Surrogate-model predictions

When Fm-3m Co(100) on I4/m Ti4O5(101) is calculated with ML-predicted r²SCAN+rVV10, the ideal work of separation (W_sep) is 4 J m⁻².
When Nb5Se4(100)/FeCo(110) is calculated with ML-predicted r²SCAN+rVV10, the ideal work of separation (W_sep) is 1.83 J m⁻².
We ran ML-predicted r²SCAN+rVV10 on Nb3Te(111)/Bi2Te2Se(0001) (remark: this method failed a lab check: work of separation) and found that its ideal work of separation (W_sep) is 2.02 J m⁻².
We ran ML-predicted r²SCAN+rVV10 on Bi2TeO5(100)/cubic zinc sulfide (100) and found that its ideal work of separation (W_sep) is 0.68 J m⁻².
When niobium-tin(100)/YMg(100) is calculated with ML-predicted r²SCAN+rVV10, the ideal work of separation (W_sep) is 2.86 J m⁻².
We ran ML-predicted r²SCAN+rVV10 on Cmce CoGe2(111) on Pmmn CuTe(001) and found that its ideal work of separation (W_sep) is 0.47 J m⁻².
We ran ML-predicted r²SCAN+rVV10 on chromium(100)/PZT 50/50 (110) [perovskite (100)] (remark: this method failed a lab check: work of separation) and found that its ideal work of separation (W_sep) is 2.29 J m⁻².
We ran ML-predicted r²SCAN+rVV10 on Pcca BiGaO3(001) on Pna21 CdP2(100) and found that its ideal work of separation (W_sep) is 0.91 J m⁻².